## melt-quenched amorphous Ca0.46Te0.37Hf0.17O1.54
ML-r2SCAN meta-GGA results
remark: a learned potential made the glass
low-frequency dielectric constant: 15.0

## melt-quenched amorphous Hf0.32As0.15Se0.53
ML-r2SCAN meta-GGA results
remark: a learned potential made the glass
low-frequency dielectric constant: 17.8

## amorphous Ge38Sb4Se26Te32
ML-r2SCAN meta-GGA results
remark: a learned potential made the glass
low-frequency dielectric constant: 22.7

## melt-quenched amorphous Si–B–C–N (55 at.% Si, 13 at.% B, 14 at.% C and 18 at.% N, mass density 2.261 g cm⁻³)
ML-r2SCAN meta-GGA results
remark: a learned potential made the glass
low-frequency dielectric constant: 14.7